Rough figures, taken from calculations and perturbed at random

Crystal  Case  Functional  Remark  Result
monoclinic HfO2  Nb at a site normally held by Hf directly beside the F interstitial  approximate HSE06  Nb_Hf–F_i can rearrange into a lower defect; F_i can rearrange into a lower defect  binding energy associated with Nb_Hf(0) + F_i(-1) → Nb_Hf–F_i(-1) 0.31 eV
4H-SiC  1NN complex of substitutional O on the C site with a single Ge atom replacing Si  approximate HSE06  -  binding energy (positive if they attract) (Ge_Si(0) + O_C(+2) → Ge_Si–O_C(+2)) -0.07 eV